- Hg2GeTe4 in No. 112, (112) slab: ML-r2SCAN+rVV10 surface energy 0.37 J/m²